Task: estimate the ML-r²SCAN+rVV10 result for the ML HfSe2/Td-WTe2 interface.
Answer: W_ad (unrelaxed) 0.25 J m-2

Task: estimate the ML-r²SCAN+rVV10 result for monolayer GeSe on RhTe2.
Answer: W_ad (unrelaxed) 0.40 J m-2

Task: estimate the ML-r²SCAN+rVV10 result for the ML PtS2/Ni(100) interface.
Answer: W_ad (unrelaxed) 2.09 J m-2

Q: What does ML-r²SCAN+rVV10 give for the ML MoSe2/Ti2CCl2 interface?
A: The W_ad (unrelaxed) is 0.29 J m-2.

Task: estimate the ML-r²SCAN+rVV10 result for the ML WS2/Cu(110) interface.
Answer: W_ad (unrelaxed) 0.97 J m-2

Task: estimate the ML-r²SCAN+rVV10 result for the ML PtSe2/Sn(100) interface.
Answer: W_ad (unrelaxed) 0.49 J m-2

Q: What does ML-r²SCAN+rVV10 give for the ML PbI2/NiSi2(111) interface?
A: The W_ad (unrelaxed) is 0.24 J m-2.

Q: What does ML-r²SCAN+rVV10 give for the ML SnS/Tl(10-10) interface?
A: The W_ad (unrelaxed) is 0.45 J m-2.

Task: estimate the ML-r²SCAN+rVV10 result for the ML WSSe (Se side down)/PtTe2 interface.
Answer: W_ad (unrelaxed) 0.28 J m-2

Task: estimate the ML-r²SCAN+rVV10 result for the ML BiOBr/Au(100) interface.
Answer: W_ad (unrelaxed) 0.41 J m-2

Task: estimate the ML-r²SCAN+rVV10 result for monolayer ZrSe3 on Sn(100).
Answer: W_ad (unrelaxed) 0.69 J m-2

Q: What does ML-r²SCAN+rVV10 give for the ML MoSSe (S side down)/Ru(10-11) interface?
A: The W_ad (unrelaxed) is 1.85 J m-2.

Task: estimate the ML-r²SCAN+rVV10 result for the ML SnSe/CoSi2(111) interface.
Answer: W_ad (unrelaxed) 0.94 J m-2

Q: What does ML-r²SCAN+rVV10 give for monolayer MoSi2N4 on RuO2(110)?
A: The W_ad (unrelaxed) is 0.39 J m-2.

Q: What does ML-r²SCAN+rVV10 give for the ML TiS3/As(0001) interface?
A: The W_ad (unrelaxed) is 0.32 J m-2.

Q: What does ML-r²SCAN+rVV10 give for the ML Sb2Te3/CuZn(110) interface?
A: The W_ad (unrelaxed) is 0.82 J m-2.

Task: estimate the ML-r²SCAN+rVV10 result for monolayer GaS on Ru(10-10).
Answer: W_ad (unrelaxed) 1.39 J m-2

Q: What does ML-r²SCAN+rVV10 give for the ML MoSSe (S side down)/AuAl2(111) interface?
A: The W_ad (unrelaxed) is 0.76 J m-2.

Q: What does ML-r²SCAN+rVV10 give for the ML WSi2N4/RuO2(110) interface?
A: The W_ad (unrelaxed) is 0.41 J m-2.

Task: estimate the ML-r²SCAN+rVV10 result for the ML BiOI/Ti(11-20) interface.
Answer: W_ad (unrelaxed) 1.50 J m-2

Task: estimate the ML-r²SCAN+rVV10 result for monolayer MoSSe (S side down) on VS2.
Answer: W_ad (unrelaxed) 0.34 J m-2

Q: What does ML-r²SCAN+rVV10 give for the ML GaTe/NbS2 interface?
A: The W_ad (unrelaxed) is 0.29 J m-2.

Q: What does ML-r²SCAN+rVV10 give for the ML GaTe/Cd(10-10) interface?
A: The W_ad (unrelaxed) is 0.32 J m-2.

Task: estimate the ML-r²SCAN+rVV10 result for the ML GaSe/ZrC(100) interface.
Answer: W_ad (unrelaxed) 0.48 J m-2

Task: estimate the ML-r²SCAN+rVV10 result for the ML SnO/In(001) interface.
Answer: W_ad (unrelaxed) 0.34 J m-2

Task: estimate the ML-r²SCAN+rVV10 result for the ML MoTe2/Zn(10-10) interface.
Answer: W_ad (unrelaxed) 0.43 J m-2

Q: What does ML-r²SCAN+rVV10 give for the ML ZrSe2/TiC(100) interface?
A: The W_ad (unrelaxed) is 0.54 J m-2.

Task: estimate the ML-r²SCAN+rVV10 result for the ML PtTe2/In(001) interface.
Answer: W_ad (unrelaxed) 0.52 J m-2

Q: What does ML-r²SCAN+rVV10 give for monolayer α-In2Se3 (octahedral In down) on Y(0001)?
A: The W_ad (unrelaxed) is 6.05 J m-2.

Task: estimate the ML-r²SCAN+rVV10 result for the ML WSe2/Cu3Au(111) interface.
Answer: W_ad (unrelaxed) 0.69 J m-2

Q: What does ML-r²SCAN+rVV10 give for the ML TiS3/Pb(111) interface?
A: The W_ad (unrelaxed) is 0.50 J m-2.